Compound & Theory & Remark & Result \\
\hline
orthorhombic SrN₆(113)/monoclinic InTaO₄(110) interface & ML-r2SCAN+rVV10 with HSE06 band edges & - & valence-band edge of SrN₆ above that of InTaO₄ 0.9 eV \\
hexagonal YCuO₂(112̄2)/hexagonal WSe₂(0001) interface & ML-r2SCAN+rVV10 with HSE06 band edges & - & valence-band edge of YCuO₂ above that of WSe₂ 0.0 eV \\
trigonal CaMg₂Bi₂(0001)/tetragonal Ba₂ZrO₄(001) interface & ML-r2SCAN+rVV10 with HSE06 band edges & - & valence-band edge of CaMg₂Bi₂ above that of Ba₂ZrO₄ 4.1 eV \\
zircon-type GdVO₄(110)/cubic PbSe(100) interface & ML-r2SCAN+rVV10 with HSE06 band edges & 4f levels left out & valence-band edge of GdVO₄ above that of PbSe -4.1 eV \\
R-3 CaPtF6(10-11) on Pm-3m SrZrO3(100) & ML-r2SCAN+rVV10 with HSE06 band edges & - & valence-band edge of CaPtF₆ above that of SrZrO₃ -1.6 eV \\
spinel MgSc₂S₄(110)/tetragonal Bi₂O₂Se(112) interface, fit 2 & ML-r2SCAN+rVV10 with HSE06 band edges & - & valence-band edge of MgSc₂S₄ above that of Bi₂O₂Se -0.5 eV \\
rhombohedral MgPSe₃(0001)/cubic InP(110) interface & ML-r2SCAN+rVV10 with HSE06 band edges & - & valence-band edge of MgPSe₃ above that of InP -1.3 eV \\
Pmc21 ScAlN2(110) [wurtzite (10-10)] on C2/c Lu2SiO5(10-1) & ML-r2SCAN+rVV10 with HSE06 band edges & - & valence-band edge of ScAlN₂ above that of Lu₂SiO₅ 2.1 eV \\
rhombohedral RbHoSe₂(101̄4)/cubic BaO(100) interface & ML-r2SCAN+rVV10 with HSE06 band edges & 4f levels left out & valence-band edge of RbHoSe₂ above that of BaO 1.3 eV \\
R-3m RbDyO2(0001) on Cmc21 Sr2Nb2O7(010) & ML-r2SCAN+rVV10 with HSE06 band edges & 4f levels left out & valence-band edge of RbDyO₂ above that of Sr₂Nb₂O₇ 3.1 eV \\
cubic KCl(100)/chalcopyrite CuBS₂(101) interface, fit 2 & ML-r2SCAN+rVV10 with HSE06 band edges & - & valence-band edge of KCl above that of CuBS₂ -2.8 eV \\
tetragonal CsN₃(112)/monoclinic Bi₂In₄S₉(001) interface & ML-r2SCAN+rVV10 with HSE06 band edges & - & valence-band edge of CsN₃ above that of Bi₂In₄S₉ -0.8 eV \\
P63/mmc BaAgP(10-10) on P3221 SiO2(01-11) & ML-r2SCAN+rVV10 with HSE06 band edges & - & valence-band edge of BaAgP above that of SiO₂ 5.2 eV \\
P4/nmm NdOBr(001) on C2/c ZnSiO3(110) & ML-r2SCAN+rVV10 with HSE06 band edges & 4f levels left out & valence-band edge of NdOBr above that of ZnSiO₃ 1.1 eV \\
rhombohedral SmSI(0001)/tetragonal CuInSe₂(110) interface & ML-r2SCAN+rVV10 with HSE06 band edges & 4f levels left out & valence-band edge of SmSI above that of CuInSe₂ -1.2 eV \\
Cmc21 Si2N2O(010) on F-43m BeS(111)A, fit 3 & ML-r2SCAN+rVV10 with HSE06 band edges & - & valence-band edge of Si₂N₂O above that of BeS -0.3 eV \\
P3221 SiO2(10-10) on Fd-3m MgAl2O4(111), fit 2 & ML-r2SCAN+rVV10 with HSE06 band edges & - & valence-band edge of SiO₂ above that of MgAl₂O₄ -0.9 eV \\
cubic GaAs(100)/cubic GaSb(110) interface & ML-r2SCAN+rVV10 with HSE06 band edges & - & valence-band edge of GaAs above that of GaSb -0.4 eV \\
P4/nmm WO3(001) on Pmn21 Ag3PS4(010) & ML-r2SCAN+rVV10 with HSE06 band edges & - & valence-band edge of WO₃ above that of Ag₃PS₄ -1.9 eV \\
Cmcm NaAlF4(010) on P31c Si3N4(10-10) & ML-r2SCAN+rVV10 with HSE06 band edges & - & valence-band edge of NaAlF₄ above that of Si₃N₄ -4.5 eV \\
hexagonal BN(0001)/hexagonal SrCuAs(101̄0) interface & ML-r2SCAN+rVV10 with HSE06 band edges & - & valence-band edge of BN above that of SrCuAs -3.8 eV \\
cubic CaO(100)/chalcopyrite ZnSnSb₂(110) interface & ML-r2SCAN+rVV10 with HSE06 band edges & - & valence-band edge of CaO above that of ZnSnSb₂ -2.3 eV \\
Pna21 MgSiN2(010) on P42/nmc HgI2(001) & ML-r2SCAN+rVV10 with HSE06 band edges & - & valence-band edge of MgSiN₂ above that of HgI₂ -0.2 eV \\
M-LiTa₃O₈(110)/cubic NaCl(110) interface & ML-r2SCAN+rVV10 with HSE06 band edges & - & valence-band edge of LiTa₃O₈ above that of NaCl -0.4 eV \\